# Neural-network predictions for possibly hypothetical materials

monoclinic MgTaNi₃P₃O₁₄ [#8] was studied in ML-r2SCAN+U shifted to the HSE06 gap, where its absorption coefficient at 589 nm from direct transitions equals 0.0 per μm. Within ML-r2SCAN+U shifted to the HSE06 gap, trigonal NaGaF₄ [#143] is found to have an absorption coefficient at 589 nm from direct transitions of 0.0 per μm. Within ML-r2SCAN shifted to the HSE06 gap, orthorhombic Sr₃Hf₆Sn₂GeO₂₁ [#71] is found to have an absorption coefficient at 589 nm from direct transitions of 0.0 per μm. AgNiF5 [C2/c] was studied in ML-r2SCAN+U shifted to the HSE06 gap, where its absorption coefficient at 589 nm from direct transitions equals 27.3 per μm. monoclinic ordered Rb₀.₇₅Li₀.₂₅Br [#12] was studied in ML-r2SCAN+rVV10 shifted to the HSE06 gap, where its absorption coefficient at 589 nm from direct transitions equals 0.0 per μm. Within ML-r2SCAN shifted to the HSE06 gap, monoclinic Ba₂PdSi₂F₁₄ [#15] is found to have an absorption coefficient at 589 nm from direct transitions of 0.0 per μm. Within ML-r2SCAN shifted to the HSE06 gap, triclinic ordered Rb₀.₁₂₅Na₀.₈₇₅LiZrBr₆ [#1] is found to have an absorption coefficient at 589 nm from direct transitions of 0.0 per μm. Within ML-r2SCAN+rVV10 shifted to the HSE06 gap, triclinic Ge₃H₁₂N₁₂O₃ [#2] is found to have an absorption coefficient at 589 nm from direct transitions of 0.0 per μm. Within ML-r2SCAN+U shifted to the HSE06 gap, orthorhombic Sr₂Ga₂O₅ [#57] is found to have an absorption coefficient at 589 nm from direct transitions of 0.0 per μm. Within ML-r2SCAN+rVV10 shifted to the HSE06 gap, monoclinic AlFBr [#12] is found to have an absorption coefficient at 589 nm from direct transitions of 0.0 per μm. Within ML-r2SCAN+rVV10 shifted to the HSE06 gap, C6H5FN2O4 [Pc] is found to have an absorption coefficient at 589 nm from direct transitions of 0.0 per μm. rhombohedral Na₂CuTaS₄ [#166] was studied in ML-r2SCAN+rVV10 shifted to the HSE06 gap, where its absorption coefficient at 589 nm from direct transitions equals 6.0 per μm. Within ML-r2SCAN shifted to the HSE06 gap, rhombohedral Y₄Sn₃S₁₂ [#161] is found to have an absorption coefficient at 589 nm from direct transitions of 0.5 per μm. orthorhombic KZnGaSe₂ [#67] was studied in ML-r2SCAN+rVV10 shifted to the HSE06 gap, where its absorption coefficient at 589 nm from direct transitions equals 2.3 per μm. monoclinic K₂MnZr₂Se₆ [#12] was studied in ML-r2SCAN+rVV10 shifted to the HSE06 gap, where its absorption coefficient at 589 nm from direct transitions equals 2.9 per μm. CaCoMn3O8 [R-3m] was studied in ML-r2SCAN+U shifted to the HSE06 gap, where its absorption coefficient at 589 nm from direct transitions equals 0.0 per μm. Within ML-r2SCAN+rVV10 shifted to the HSE06 gap, triclinic HgCeH₂Br₈ [#2] is found to have an absorption coefficient at 589 nm from direct transitions of 0.7 per μm. triclinic NiSb₃Rh₂O₉ [#2] was studied in ML-r2SCAN shifted to the HSE06 gap, where its absorption coefficient at 589 nm from direct transitions equals 5.2 per μm. Within ML-r2SCAN shifted to the HSE06 gap, hexagonal Fe₂(GaO₃)(OH)₃ [#189] is found to have an absorption coefficient at 589 nm from direct transitions of 0.0 per μm. Within ML-r2SCAN shifted to the HSE06 gap, monoclinic NaSmP₂S₆ [#14] is found to have an absorption coefficient at 589 nm from direct transitions of 0.0 per μm. Within ML-r2SCAN shifted to the HSE06 gap, orthorhombic BaIn₄Se₇ [#31] is found to have an absorption coefficient at 589 nm from direct transitions of 0.4 per μm. monoclinic Sr₂Ni₃I₁₀ [#12] was studied in ML-r2SCAN+U shifted to the HSE06 gap, where its absorption coefficient at 589 nm from direct transitions equals 0.0 per μm. Within ML-r2SCAN shifted to the HSE06 gap, Ba2Nb2Br7F7 [P3m1] is found to have an absorption coefficient at 589 nm from direct transitions of 0.0 per μm. Within ML-r2SCAN+U shifted to the HSE06 gap, CrVF6 [R-3] is found to have an absorption coefficient at 589 nm from direct transitions of 0.0 per μm.